Learned estimates of DFT results for real and hypothetical materials (not calculations):

Formula & Space group & Theory & Bulk resistivity at room temperature [micro-ohm cm] \\
\hline
InTaY & #189 & ML-r2SCAN & 94 \\